Neural-network predictions for real and hypothetical materials (not first-principles results).

compound & symmetry & system & theory & remark & result \\
\hline
CsCrGeSeS$_3$ & R$\bar{3}$, no. 148 & substitutional iron impurity at the selenium site & ML-r2SCAN+rVV10 with HSE06 band edges & further charges may be stable & (+/0) thermodynamic transition level above the valence band edge 1.01 eV \\
PbClF(001) (P4/nmm)/CaS(100) (Fm$\bar{3}$m), lattice match 2 & - & - & ML-r2SCAN+rVV10 with HSE06 band edges & - & barrier height for holes going from the film to the substrate -1.83 eV \\
RbBa$_4$Sm$_2$TlPd$_3$ & C2/m, no. 12 & - & ML-r2SCAN & - & electron-phonon resistivity at 300 K 94 μΩ·cm \\
Fm-3m YH2(111) on Pc Ag2ZnSiO4(010) & - & - & ML-r2SCAN+rVV10 & this method failed a lab check & ideal work of separation 2.28 J/m2 \\
K$_2$Sc$_2$TiS$_6$ & C2/m, no. 12 & (100) face & ML-r2SCAN & - & surface energy σ 0.34 J/m2 \\
SrCe$_3$Al$_4$Si$_7$ & P$\bar{3}$m1, no. 164 & (0001) face & ML-r2SCAN & - & surface energy σ 0.88 J/m2 \\
LaPd3 & I4/mmm & - & ML-r2SCAN & - & electron-phonon resistivity at 300 K 9.6 μΩ·cm \\
AgTaS$_3$ & R$\bar{3}$c, no. 167 & tantalum antisite on the silver site & ML-r2SCAN with HSE06 band edges & further charges may be stable & (+/0) thermodynamic transition level above the valence band edge 0.82 eV \\